Machine-learning estimates, not calculations

With ML-estimated r2SCAN+rVV10, we obtain for a Ru2B3 (10-12) (P6_3/mmc)/Te (10-10) (P3_121) junction (remark: this method failed a lab check: work of separation) a separation work of 2.04 J/m2. With ML-estimated r2SCAN+rVV10, we obtain for C2/m TiO(201) on Pm-3m SmRh(100) a separation work of 3.49 J/m2. Calculations on a SrTl (110) (Pm-3m)/FeRh (100) (Pm-3m) junction with ML-estimated r2SCAN+rVV10 yield a separation work of 2.53 J/m2. Calculations on a LiTl (110) (Pm-3m)/CaTe (100) (Fm-3m) junction with ML-estimated r2SCAN+rVV10 (remark: this method failed a lab check: work of separation) yield a separation work of 0.49 J/m2. Calculations on a Be (0001) (P6_3/mmc)/Sr3P2O8 (0001) (R-3m) junction with ML-estimated r2SCAN+rVV10 (remark: this method failed a lab check: work of separation) yield a separation work of 0.4 J/m2. Calculations on P4/mmm TiAl(110) on P6/mmm ZrB2(10-11) with ML-estimated r2SCAN+rVV10 yield a separation work of 3.18 J/m2. With ML-estimated r2SCAN+rVV10, we obtain for a ZnS (0001)A (P6_3mc)/Ge2Sb2Te5 (0001) (P-3m1) junction a separation work of 0.29 J/m2. With ML-estimated r2SCAN+rVV10, we obtain for P-3m1 Co2AlSi2(0001) on R32 Ni3S2(10-11) a separation work of 1.67 J/m2.